ML-r2SCAN meta-GGA predicts that N13Nb9Ti (P-6m2) has an E_ZPE of 75 meV/atom.

ML-r2SCAN meta-GGA gives Cu7Se (Fm-3m) a reflectance at the dip of 54.3 %.